Machine-learning estimates, not calculations

| formula | symmetry | system | theory | remark | result |
|---|---|---|---|---|---|
| zinc-blende GaSb | F-43m | N on Sb's site next to interstitial C | estimated HSE06 | shallow levels aren't counted | +2/0 thermodynamic level (from VBM) 0.04 eV |
| diamond cubic Si | Fd-3m | substitutional Ga on the Si site directly beside the Se-on-Si substitution | estimated HSE06 | shallow levels aren't counted | +1/0 thermodynamic level (from VBM) 0.97 eV |
| monoclinic HfO2 | - | Nb_Hf-W_Hf pair | ML-predicted HSE06 | shallow levels aren't counted | transition level above valence band (-1/-2) 5.1 eV |
| m-ZrO2 | - | F on O's site next to W on Zr's site | estimated HSE06 | shallow levels aren't counted | 0/-1 thermodynamic level (from VBM) 5.05 eV |
| monoclinic Ga2O3 | - | 1NN complex of the S_O substitutional defect with Sr occupying one Ga site | surrogate HSE06 | shallow levels aren't counted | +3/+1 level, VBM-referenced 1.69 eV |
| wurtzite GaN | - | substitutional P on the Ga site adjacent to Sc at a site normally held by Ga | ML-estimated HSE06 | shallow levels aren't counted | energy of the +2/0 transition above the valence band top 2.9 eV |
| wurtzite AlN | - | Be at a site normally held by Al adjacent to the Sn_Al substitutional defect | estimated HSE06 | shallow levels aren't counted | 0/-2 charge-state transition energy above the VBM 4.96 eV |
| θ-Al2O3 | - | Cu_i-H_i complex | ML-estimated HSE06 | shallow levels aren't counted | ε(+2/0) referenced to the valence band edge 3.66 eV |
| zinc-blende GaAs | - | interstitial F directly beside the Mg-on-Ga substitution | estimated HSE06 | shallow levels aren't counted | transition level above valence band (0/-2) 0.57 eV |
| crystalline InGaZnO4, with Ga and Zn ordered in rows | - | nearest-neighbour configuration of S occupying one O site and substitutional Ag on the Zn site | surrogate HSE06 | shallow levels aren't counted | transition level above valence band (+4/+3) 0.24 eV |
| beta-Si3N4 | - | first-neighbour pair formed by La substituting for Si and Sn occupying one Si site | ML-predicted HSE06 | shallow levels aren't counted | -1/-2 ionization level above the VBM 5.4 eV |
| 4H-SiC | - | substitutional F on the C site immediately neighbouring the Sr_C substitutional defect | ML-HSE06 | shallow levels aren't counted | ε(+1/0) referenced to the valence band edge 1.88 eV |